Learned estimates of DFT results for known or invented materials.

Crystal & Space group & Case & Functional & Remark & Result \\
\hline
Cmcm ZrSi(010) on F-43m GaN(110), fit 2 & - & - & ML-r²SCAN+rVV10 with HSE06 band edges & this method failed a lab check & electron barrier 0.76 eV \\
V$_5$Mo$_4$Zn & #123 & - & ML-r2SCAN & - & resistivity at 300 K 23.5 μΩ cm \\
Sc$_5$Pd$_6$Ga & #71 & - & ML-r2SCAN & - & plasma frequency 4.48 eV \\
amorphous Si68Al23La9 oxynitride with 21% N & - & - & ML-r²SCAN+rVV10 & a learned potential made the glass & Young's modulus 108 GPa \\
Zr3Au on 4H-SiC(000-1) & - & - & ML-r²SCAN with HSE06 band edges & this method failed a lab check & electron barrier 1.15 eV \\
Y$_8$GeRh$_4$Se$_3$ & #166 & - & ML-r²SCAN+rVV10 & - & predicted band gap 0.00 eV \\
MgZr2Rh2 & Immm & (001) surface & an ML model of the study of adsorption in HSE06 (starting from r²SCAN's structures) & - & adsorption energy of Cl by HSE06 -2.54 eV \\
Ba$_6$Be$_3$Sn$_6$N$_{10}$ & #10 & - & ML-r²SCAN+rVV10, quasi-harmonic to first order & - & mean linear thermal expansion at 300 K by r2SCAN 11.0 10⁻⁶/K \\
RbTcH$_2$F$_8$ & #2 & - & ML-r²SCAN+U+rVV10 & - & predicted band gap 0.97 eV \\
MgS0.8125Se0.1875/ZnS0.125Se0.8125Te0.0625 on Al0.6875Ga0.3125P(001) & - & - & ML-HSE06 with spin–orbit coupling & this method failed a lab check & hole barrier from the first layer into the second -1.46 eV \\
Sc$_6$Sn$_5$ & #72 & - & ML-r2SCAN & - & energy of formation -0.71 eV per atom \\
Be$_2$Al$_2$O$_5$ & #8 & Al vacancy defect, at the defect's most favorable μ limit & ML-r²SCAN with HSE06 band edges & further charges may be stable & formation energy with Fermi level in mid gap 0.17 eV \\
Ca3Al2Si3 & P-62m & - & ML-vdW-DF3-opt2 & - & energy of formation -0.39 eV per atom \\
In(101) on ZrSi(210) (FeB structure) & - & - & ML-r²SCAN+rVV10 & this method failed a lab check & work of separation 1.63 J/m² \\
SrCa$_2$Pt$_3$Se$_4$S$_2$ & #1 & - & ML-HSE06, on the structure from r²SCAN+D4 & - & electronic permittivity in HSE06 7.54 \\
trigonal Te(10$\bar{1}$0)/hexagonal WS$_2$(0001) interface & - & - & ML-r²SCAN+rVV10 with HSE06 band edges & - & valence offset (film less substrate) 0.71 eV \\